crystal, method, remark, density [g/cc]
a-Fe47Co40P13, ML-r²SCAN, a learned potential made the glass, 7.8
melt-quenched amorphous Co78Lu9B6N7, ML-r²SCAN, a learned potential made the glass, 9.1
melt-quenched amorphous Al0.69Hf0.13La0.1Si0.08O1.207N0.265, ML-r²SCAN+rVV10, a learned potential made the glass, 4.5
melt-quenched amorphous 90Ta2O5–10La2O3 (mol%), ML-r²SCAN+rVV10, a learned potential made the glass, 7.4
amorphous Ti41Ta31Hf24Si4 oxide, ML-r²SCAN+rVV10, a learned potential made the glass, 6.5
melt-quenched amorphous 55.3Lu2O3–20.2Y2O3–24.6SiO2 (mol%), ML-r²SCAN+rVV10, a learned potential made the glass, 7.5
a-Fe72Co15Ta13, ML-r²SCAN, a learned potential made the glass, 9.6
melt-quenched amorphous 81.8ZnO–8.8In2O3–7.7MgO–1.7Ga2O3 (mol%), ML-r²SCAN+rVV10, a learned potential made the glass, 5.6
melt-quenched amorphous 61ZnO–29SnO2–10SiO2 (mol%), ML-r²SCAN+rVV10, a learned potential made the glass, 5.6
amorphous Co66Sr28Hf6 oxide, ML-r²SCAN+rVV10, a learned potential made the glass, 5.5
melt-quenched amorphous 75.8SiO2–24.2K2O (mol%), ML-r²SCAN+rVV10, a learned potential made the glass, 2.3
amorphous Hf38Ti31Al16Y15 oxide, ML-r²SCAN+rVV10, a learned potential made the glass, 6.4
melt-quenched amorphous 92.3Ta2O5–7.7PbO (mol%), ML-r²SCAN+rVV10, a learned potential made the glass, 7.5
a-Fe58W42, ML-r²SCAN, a learned potential made the glass, 13.5
melt-quenched amorphous As28Ge21Se51, ML-r²SCAN+rVV10, a learned potential made the glass, 4.4
amorphous Mo42Co39B19, ML-r²SCAN, a learned potential made the glass, 9.2